Estimates, from a fitted model

For each compound: ML-estimated band gap [electron volts]; ML-estimated thermal conductivity [W m⁻¹ K⁻¹]; ML-estimated enthalpy of formation [eV atom⁻¹]; ML-estimated characteristic Debye temperature [K]
NaLa$_{0.95}$Sr$_{0.05}$O$_2$, 5.2 2.45 -2.95 383
Ti$_{0.995}$Nd$_{0.005}$O$_2$, 3.2 6.7 -3.27 751
ClDyO$_4$S, 6.4 2.91 -2.47 312
S$_4$SbSc, 1.7 1.89 -0.99 260
Ga2GeSe6Sr, 2.3 0.70 -0.97 220
Ag$_2$GeHgS$_4$, 1.8 0.51 -0.30 204
Bi$_6$O$_9$Se$_9$Yb$_4$Zn$_3$, 0.9 1.17 -1.56 209
MnS$_3$Si, 2.9 2.89 -0.95 293
As$_6$Ba$_5$Ge$_2$, 0.73 1.10 -1.00 216
BrISn, 2.9 0.65 -0.66 123
S$_7$Sr$_2$Tl$_2$Zr$_2$, 1.9 0.89 -1.71 231
EuLuO3, 3.8 4.27 -3.71 378
As$_2$CaMn$_2$O$_8$, 3.5 2.14 -2.10 415
I4/mmm CdBi0.98Sc0.02BrO2, 2.8 1.07 -1.27 196
Mg$_{0.02}$Zn$_{0.98}$Sb, 0.61 3.10 -0.09 245
Zn$_{0.17}$Co$_{0.83}$Sb$_2$O$_4$, 2.4 2.12 -1.45 259